compound, symmetry, system, method, remark, result
Hf2TiNiPd3As4, "C2, No. 5", -, ML-r²SCAN, -, unscreened plasma frequency 0.65 eV
Pd(111) (Fm-3m) on HfSe3(001) (P2_1/m), -, -, ML-r2SCAN+rVV10, this method failed a lab check, W_sep 1.46 J m⁻²
Pt3Pb/GaAs(001) Schottky contact, -, -, ML-r²SCAN, -, interface energy -0.28 J m⁻²
BaLa2Rh, "R3m, No. 160", -, ML-r²SCAN, -, shear modulus of elasticity 7.9 GPa
Ca3Zr3Ga3WN11, F-43m, -, ML-r²SCAN, -, mean linear CTE at 300 K 6.0 ×10⁻⁶ K⁻¹
MgCl2(0001) (P-3m1)/ScAl3N4(010) (Cm) [wurtzite (11-20)] stack, -, -, ML-r2SCAN+rVV10 with HSE06 band edges, -, valence band discontinuity ΔEv (positive if higher in the film) -3.08 eV
Hf6MnBi2, "P-62m, No. 189", "neutral Bi-site vacancy (VBi), Bi-rich", ML-r²SCAN, -, formation enthalpy 3.53 eV
BaGa4Pt2O11, "Im-3m, No. 229", -, ML-r²SCAN, -, enthalpy of formation -1.68 eV/atom
Rb2HgSnS4, Pmn21, (010) surface, ML-r2SCAN+rVV10, -, VBM depth below vacuum 4.60 eV
C14H12BrN5O2, "P-1, No. 2", -, ML-r2SCAN+rVV10, -, conduction-band effective mass 7.5 m0
ScSi(001) (Cmcm) on Ca3BiN(100) (Pm-3m), -, -, ML-r2SCAN+rVV10, this method failed a lab check, W_sep 1.42 J m⁻²
amorphous Al53Si25Mg14Ti8 oxide, -, -, an ML model of a learned potential, -, mass density 2.75 g/cm³
TeAs2SeS, "R3, No. 146", -, ML-r2SCAN+rVV10, without LO-TO splitting, highest Γ-point phonon frequency 313 1/cm
YRh4Al3, "R-3m, No. 166", -, ML-r²SCAN, -, r2SCAN plasma frequency 3.75 eV
amorphous Si75Al25 oxynitride with 37% N, -, -, an ML model of a learned potential, -, mass density 2.69 g/cm³
C16H12F3NO2, "P-1, No. 2", -, ML-r2SCAN and r2SCAN+rVV10, -, static dielectric constant 3.82